formula; space group; system; theory; surface energy γ [J/m2]
lanthanum cobalt arsenide (LaCo2As3); I4/mmm; (301) facet; ML-r2SCAN+rVV10; 1.11
Cu-Ni compound Cu3Ni; P63/mmc; (11-20) facet; ML-r2SCAN; 1.86
zinc chromium tin sulfide (ZnCrSnS4); Imma; (011) facet; ML-r2SCAN; 0.43
AuCuZnPS4; I-4; (112) facet; ML-r2SCAN; 0.34
palladium indium antimonide (Pd3InSb2); Cmcm; (130) facet; ML-r2SCAN; 0.84
BaSr7Ti4Tc4O24; Pmmm; (010) surface; ML-r2SCAN; 1.35
rhodium platinum silicide (RhPtSi); F-43m; (331) facet; ML-r2SCAN; 2.04
CsLaS2; R-3m; (10-11) surface; ML-r2SCAN+rVV10; 0.60
La-Ni-Zn compound La2NiZn; P21/m; (012) facet; ML-r2SCAN; 0.81
Sc5AsO5; C2/m; (010) facet; ML-r2SCAN; 0.84
BaLaAgSeS2; R3m; (11-20) facet; ML-r2SCAN; 0.63
Th-Pd compound Th2Pd; I4/mcm; (100) facet; ML-r2SCAN; 1.33
Cu-Al compound Cu4Al; P213; (100) facet; ML-r2SCAN; 1.67
Sc8Te3; C2/m; (51-1) surface; ML-r2SCAN; 0.98
gold protactinium oxide (AuPaO4); I4/mcm; (001) facet; ML-r2SCAN; 1.05
Sr2HgO3; C2/c; (10-1) surface; ML-r2SCAN; 0.51